At the ML-r²SCAN+rVV10 level, the ZrC(100)–ML SnO interface shows an ideal work of separation (unrelaxed) of 0.57 J m-2. At the ML-r2SCAN meta-GGA level, a-La–B–O (32.4 at.% La, 7.6 at.% B and 60 at.% O) (remark: a learned potential made the glass) shows a dielectric constant κ (static) of 23.4. According to an ML model of a learned potential, a-AsSbSeS (atomic ratio As:Sb:Se:S = 36:19:38:7) has a density ρ of 4.59 g/cc. According to ML-HSE06 hybrid DFT, In$_{24}$MoSi$_{23}$O$_{72}$ [C2, no. 5] has a predicted electronic band gap of 1.52 eV. At the ML-r²SCAN+U level, Ba$_2$CaAlCrF$_{14}$ [P2/c, no. 13] shows a formation enthalpy of -3.60 eV/atom. At the ML-HSE06 on a learned potential's paths level, zinc vacancy (V$_\text{Zn}$) diffusion in Bi$_2$ZnO$_4$ [C2/m, no. 12] (ion charge: 2, path: the easiest) shows a migration energy ΔE$_m$ of 1.03 eV. According to ML-r²SCAN+rVV10 with HSE06 band edges, I4/mcm Ta2Si(101) on Pnma GeSe(100) (remark: this method failed a lab check) has an n-type barrier height of 0.47 eV. At the ML-r²SCAN+rVV10 level, a-Si–Sr–P–O (18.2 at.% Si, 10.7 at.% Sr, 6.8 at.% P and 64.2 at.% O) (remark: a learned potential made the glass) shows a tensile modulus of 55 GPa. At the ML-r²SCAN+rVV10 level, a (101)-oriented Ni$_3$Zn surface [I4/mcm, no. 140] shows a surface energy of 2.35 J m-2. At the ML-r²SCAN+rVV10 level, VB(111) (CrB type) covered by Y(0001) (remark: this method failed a lab check) shows an ideal work of separation of 3.47 J m-2. According to ML-HSE06 hybrid DFT, Y$_2$In$_3$Bi$_3$S$_{10}$ [P2$_1$/c, no. 14] has a predicted electronic band gap of 1.01 eV. At the ML-r2SCAN meta-GGA level, a (111)-oriented Ba$_5$Ge$_2$N$_6$ surface [C2/c, no. 15] shows an E$_{vac}$ − E$_{VBM}$ of 1.99 eV. According to ML-r2SCAN meta-GGA, Sr$_3$CuAl$_3$Ge$_2$ [P$\bar{6}$2m, no. 189] has a plasma energy of 2.65 eV. According to ML-r²SCAN+rVV10 with HSE06 band edges, the BaTe(100) (Fm$\bar{3}$m)/InGaSb$_2$(001) (P$\bar{4}$m2) [zincblende (100)] heterojunction has a VBM of BaTe relative to InGaSb$_2$ of -1.39 eV. At the ML-r²SCAN with HSE06 band edges level, the NiAs$_2$/InAlP$_2$(110) contact (remark: this method failed a lab check) shows an n-type barrier height of 1.18 eV. At the ML-HSE06 hybrid DFT level, Rb$_3$K$_2$AgSb$_2$ [R$\bar{3}$m, no. 166] shows a predicted electronic band gap of 1.66 eV. According to ML-r²SCAN+rVV10 with HSE06 band edges, the BeTe(111)B (F$\bar{4}$3m)/GaS(0001) (P6$_3$/mmc) heterojunction has a VBM of BeTe relative to GaS of 1.66 eV. At the ML-r²SCAN+rVV10 level, amorphous Si66Y14Ta13Co7 oxynitride with 18% N (remark: a learned potential made the glass) shows a tensile modulus of 96 GPa. At the ML-r2SCAN meta-GGA level, the (0001) surface of TmFe5P3 [P3m1] shows a work function of 3.66 eV. According to ML-r²SCAN+U, K2ZnCoF6 [P4/mmm] has a rigidity modulus of 38.7 GPa. At the ML-HSE06 hybrid DFT level, ordered LiMgSb$_{0.5}$P$_{0.5}$ [P4mm, no. 99] shows a predicted electronic band gap of 1.58 eV. According to ML-r²SCAN+rVV10, the (010) surface of Ga5Al3As8 [Pnn2] has an E$_{vac}$ − E$_{VBM}$ of 5.30 eV. According to ML-r²SCAN+rVV10, amorphous Zr52Si25Al23 oxide (remark: a learned potential made the glass) has a ΔE$_f$ of -3.37 eV/atom. At the ML-HSE06 + spin-orbit coupling level, the interface of AlGaN (Al content 68.75%) with In$_{0.1875}$Al$_{0.375}$Ga$_{0.4375}$N grown on In$_{0.375}$Al$_{0.5}$Ga$_{0.125}$N(10$\bar{1}$0) (remark: this method failed a lab check) shows a CBM of In$_{0.1875}$Al$_{0.375}$Ga$_{0.4375}$N relative to Al$_{0.6875}$Ga$_{0.3125}$N of -0.66 eV.